Estimates, from a fitted model

# ML-estimated κ_L [W m⁻¹ K⁻¹]; ML-estimated highest phonon frequency [THz]; ML-estimated thermal conductivity [W/(m K)]
ZnNa2GeSe4 is 0.85, 8.96, 0.92
BaCd2Sb1.5N0.5 is 1.40, 10.2, 1.47
EuTiNi2Si2 is 6.2, 11.5, 9.6
Cr0.12Mn0.88P is 9.9, 13.3, 6.2
Mg5STe4 is 5.4, 9.70, 3.11
BiCoNa is 2.16, 7.65, 5.5
Sb4PbTe7 is 0.96, 4.69, 1.03
CdSb2Sn is 2.74, 5.71, 3.41
Ca0.98Fe4Cu11.8384Pd0.2416 is 4.06, 8.79, 35.5
GeLaSe3 is 1.05, 8.33, 0.82
CaSr2As2 is 1.71, 5.72, 1.89
InNbBr is 2.67, 8.07, 2.46
Cu0.16Ag0.84InS2 is 0.95, 10.1, 1.23
HfScN is 20.4, 14.9, 21.2
Bi2FeTe is 1.33, 5.14, 3.00
GeSiTe3 is 1.16, 14.7, 1.31